Estimated by a model fitted to DFT

[ML-predicted r2SCAN+rVV10] YPt3(110)/calcium zirconate (010) junction (remark: this method failed a lab check: work of separation): work of separation = 1.78 J/m2
[ML-predicted r2SCAN+rVV10] niobium carbide (100)/tantalum hemicarbide (0001) junction: work of separation = 4.29 J/m2
[ML-predicted r2SCAN+rVV10] yttrium(0001) on a Mo-terminated trimolybdenum silicide (110) substrate (remark: this method has passed no lab check, and failed one on pairs that react): work of separation = 3.48 J/m2
[ML-predicted r2SCAN+rVV10] iron(110)/PtAl(110) junction: work of separation = 3.52 J/m2
[ML-predicted r2SCAN+rVV10] P42/nmc HfO2(101) on P63/mmc CaIn2P2(0001): work of separation = 1.04 J/m2
[ML-predicted r2SCAN+rVV10] tungsten disilicide (101)/calcium carbonate (21-34) junction (remark: this method failed a lab check: work of separation): work of separation = 0.81 J/m2
[ML-predicted r2SCAN+rVV10] ruthenium(10-10)/RbLuSe2(11-20) junction (remark: this method failed a lab check: work of separation): work of separation = 1.51 J/m2
[ML-predicted r2SCAN+rVV10] Fm-3m Co2MnSi(111) on I4/mmm NbPd3(001): work of separation = 4.65 J/m2